| Crystal | Symmetry | System | Method | Remark | Result |
|---|---|---|---|---|---|
| MgS | Fm-3m | Li on Mg's site | an ML model of the study of a defect (r²SCAN, against HSE06's band edges, with one trapped carrier's self-interaction removed) | further charges may be stable | defect's formation energy in mid-gap, under the growth that favours it -0.4 eV |
| CaZrO3 | Pnma | Ni on Zr's site | an ML model of the study of a defect (r²SCAN, against HSE06's band edges) | further charges may be stable | defect's formation energy in mid-gap, under the growth that favours it 0.4 eV |
| Be3NiSn8O12 | C2 | Sn vacancy, in the growth that favours it most | ML-r²SCAN with HSE06 band edges | further charges may be stable | formation energy with Fermi level in mid gap 1.8 eV |
| wurtzite-stannite Cu2ZnSiS4 | - | F substituting for S, in the growth that favours it most | ML-r²SCAN with HSE06 band edges | further charges may be stable | formation energy with Fermi level in mid gap 2.0 eV |
| Al2O3 | R-3c | Cu substituting for Al, in the growth that favours it most | ML-r²SCAN with HSE06 band edges | further charges may be stable | formation energy with Fermi level in mid gap 0.5 eV |
| ZnGa4As4S | R3m | C substituting for As, in the growth that favours it most | ML-r²SCAN with HSE06 band edges | further charges may be stable | formation energy with Fermi level in mid gap 1.0 eV |
| ordered Cd0.5Zn0.5GeP2 | I-4 | B substituting for Ge, in the growth that favours it most | ML-r²SCAN with HSE06 band edges | further charges may be stable | formation energy with Fermi level in mid gap 1.0 eV |
| Y3IrO6 | R-3 | Zr substituting for Y, in the growth that favours it most | ML-r²SCAN with HSE06 band edges | further charges may be stable | formation energy with Fermi level in mid gap 2.0 eV |
| MgHfS3 | C2/m | Mg vacancy, in the growth that favours it most | ML-r²SCAN with HSE06 band edges | further charges may be stable | formation energy with Fermi level in mid gap 1.3 eV |
| AgGa2AsSe2 | I-4m2 | Sb substituting for Se, in the growth that favours it most | ML-r²SCAN+rVV10 with HSE06 band edges | further charges may be stable | formation energy with Fermi level in mid gap 1.0 eV |
| Al3ZnSeS4 | Amm2 | Zn vacancy, in the growth that favours it most | ML-r²SCAN+rVV10 with HSE06 band edges | further charges may be stable | formation energy with Fermi level in mid gap 0.8 eV |
| TeO2 | Fdd2 | N substituting for O, in the growth that favours it most | ML-r²SCAN with HSE06 band edges | further charges may be stable | formation energy with Fermi level in mid gap 3.0 eV |
| Si3P4 | P-43m | Fe substituting for Si, in the growth that favours it most | ML-r²SCAN with HSE06 band edges | further charges may be stable | formation energy with Fermi level in mid gap 2.3 eV |
| ordered Ba0.25Sr0.75O | Pm-3m | Si substituting for O | an ML model of the study of a defect (r²SCAN, against HSE06's band edges) | further charges may be stable | defect's formation energy in mid-gap, under the growth that favours it 3.5 eV |
| Na2TaVO4 | Pmma | Na vacancy | an ML model of the study of a defect (r²SCAN+rVV10, against HSE06's band edges) | further charges may be stable | defect's formation energy in mid-gap, under the growth that favours it -0.5 eV |
| MgAl2C2 | P-3m1 | Si substituting for Al, in the growth that favours it most | ML-r²SCAN with HSE06 band edges | further charges may be stable | formation energy with Fermi level in mid gap 0.6 eV |
| HgGa4Sb4Te | R3m | Co substituting for Ga, in the growth that favours it most | ML-r²SCAN+rVV10 with HSE06 band edges | further charges may be stable | formation energy with Fermi level in mid gap 1.5 eV |
| Sr2SiO4 | P21/c | Al on Si's site, in the growth that favours it most | ML-r²SCAN with HSE06 band edges | further charges may be stable | formation energy with Fermi level in mid gap -0.7 eV |
| Zn6Cd3Si3Te11Se5 | P21/c | Cl on Se's site, in the growth that favours it most | ML-r²SCAN+rVV10 with HSE06 band edges | further charges may be stable | formation energy with Fermi level in mid gap 1.0 eV |
| Ba6VO8 | Fm-3m | interstitial H | an ML model of the study of a defect (r²SCAN+rVV10, against HSE06's band edges) | further charges may be stable | defect's formation energy in mid-gap, under the growth that favours it 0.1 eV |
| CdGeAsP | I212121 | Si substituting for Cd, in the growth that favours it most | ML-r²SCAN with HSE06 band edges | further charges may be stable | formation energy with Fermi level in mid gap 1.4 eV |
| SrAcAlZrO6 | R3m | interstitial Au atom | an ML model of the study of a defect (r²SCAN, against HSE06's band edges) | further charges may be stable | defect's formation energy in mid-gap, under the growth that favours it 7.0 eV |
| GeS | Pnma | Ge vacancy, in the growth that favours it most | ML-r²SCAN+rVV10 with HSE06 band edges | further charges may be stable | formation energy with Fermi level in mid gap 0.5 eV |
| CaP2O6N2H6 | P-3 | P vacancy, in the growth that favours it most | ML-r²SCAN with HSE06 band edges | further charges may be stable | formation energy with Fermi level in mid gap 6.1 eV |
| YVO4 | I41/amd | interstitial V, in the growth that favours it most | ML-r²SCAN with HSE06 band edges | further charges may be stable | formation energy with Fermi level in mid gap -0.3 eV |
| RaSr3Ti4O12 | I4mm | interstitial H | an ML model of the study of a defect (r²SCAN, against HSE06's band edges) | further charges may be stable | defect's formation energy in mid-gap, under the growth that favours it 0.4 eV |
| Zn2InAgSeS3 | P21/m | In vacancy, in the growth that favours it most | ML-r²SCAN with HSE06 band edges | further charges may be stable | formation energy with Fermi level in mid gap 2.3 eV |
| CoC2N4H2 | Pnnm | N vacancy, in the growth that favours it most | ML-r²SCAN with HSE06 band edges | further charges may be stable | formation energy with Fermi level in mid gap 2.0 eV |
| Al2BiP | I-42d | interstitial Ba atom | an ML model of the study of a defect (r²SCAN+rVV10, against HSE06's band edges) | further charges may be stable | defect's formation energy in mid-gap, under the growth that favours it 4.1 eV |
| Cu3NbS4 | P-43m | Nb-on-Cu antisite, in the growth that favours it most | ML-r²SCAN with HSE06 band edges | further charges may be stable | formation energy with Fermi level in mid gap 3.2 eV |
| Ag2HfTe2Se | C2/m | Ag-on-Hf antisite, in the growth that favours it most | ML-r²SCAN with HSE06 band edges | further charges may be stable | formation energy with Fermi level in mid gap 1.1 eV |
| Ra2NpS6 | P42/nmc | S vacancy, in the growth that favours it most | ML-r²SCAN+rVV10 with HSE06 band edges | further charges may be stable | formation energy with Fermi level in mid gap 0.6 eV |